compound & symmetry & system & functional & remark & result \\
\hline
Ra2Bi2O5(10-1) & No. 14 & from the bulk band edges & ML-r²SCAN & - & ionization potential 4.0 eV \\
Nb9Sn4Ge3(120) & No. 57 & - & ML-r²SCAN & - & work function 4.2 eV \\
Hf7ScZn7In16Ag & No. 186 & - & ML-r²SCAN & - & estimated band gap 0.0 eV \\
LiBeP(10-11) & No. 186 & from the bulk band edges & ML-HSE & - & ionization potential 3.7 eV \\
amorphous Si$_{0.67}$Al$_{0.14}$Mg$_{0.1}$Sc$_{0.09}$O$_{x}$N$_{y}$ (N/(N+O) = 0.23) & - & - & ML-r²SCAN & a learned potential made the glass & formation energy -2.5 eV/atom \\
Bi2ZnO5 & No. 61 & Al-for-Zn substitution & an ML model of the study of a defect (r2SCAN, against HSE06's band edges) & further charges may be stable & defect's formation energy in mid-gap, under the growth that favours it -0.2 eV \\
Ca2CuMoO6(101) & No. 139 & from the bulk band edges & ML-r²SCAN & - & ionization potential 5.3 eV \\
Ba3ZnOs2O9 & P-3m1 & (01-12) surface & ML-r²SCAN & - & adsorption energy of H2O by r2SCAN -1.0 eV \\
Nb3Pt/Ge(110) metal-semiconductor junction & - & - & ML-r²SCAN & - & interface energy 0.7 J/m² \\
Pb0.5Ba0.5TiO3/PbTi0.25Zr0.75O3 heterojunction, (001) orientation, at the in-plane lattice constant of KTa0.5Sb0.5O3 & - & - & an ML model of a dielectric-dependent hybrid with spin–orbit coupling & this method failed a lab check & hole barrier from the first layer into the second -0.1 eV \\
Ti2CCl2 contact to 1L-WSi2N4 & - & - & ML-r2SCAN+rVV10 & - & unrelaxed work of separation 0.3 J/m² \\
NiV3O9 & No. 56 & - & ML-r2SCAN+U & - & electron effective mass 4 m_e \\
AcVO4 & No. 221 & - & ML-HSE & - & estimated band gap 4.7 eV \\
TiTa2Mn & No. 123 & neutral Ti-site vacancy, Ti-rich & ML-r²SCAN & - & formation energy 2.6 eV \\
Fr2NbF6 & No. 12 & - & ML-r²SCAN & - & electronic permittivity 2.4 \\
Cu6FeSnTe8 & No. 216 & - & ML-HSE & - & estimated band gap 0.0 eV \\
Bi10Te3 & No. 166 & migration of the Te vacancy, ion charge: -2, path: the easiest & ML-r2SCAN+rVV10 on a learned potential's paths & - & migration barrier 1.4 eV \\
ZrZnAl & P-6m2 & - & ML-r²SCAN & - & shear modulus 88 GPa \\
amorphous Ga0.8Pr0.2O1.5 on GaN & - & - & ML-r2SCAN with hybrid band edges & a learned potential made the glass; this method failed a lab check; 4f levels left out & electron barrier 0.7 eV \\
YZrFe3Al & No. 186 & - & ML-r²SCAN & - & estimated band gap 0.0 eV \\
V4C3(31-1) & No. 12 & - & ML-r²SCAN & - & work function 4.2 eV \\
PdBi2 contact to 1L-MoTe2 & - & - & ML-r2SCAN+rVV10 & - & unrelaxed work of separation 0.3 J/m² \\
bcc Nb(110) deposited on orthorhombic GeS(001) & - & - & ML-r2SCAN+rVV10 with HSE06 band edges & this method failed a lab check & electron barrier 1.1 eV \\
Na3Mo4C11(0001) & No. 164 & - & ML-r2SCAN+rVV10 & - & surface energy 0.3 J/m2 \\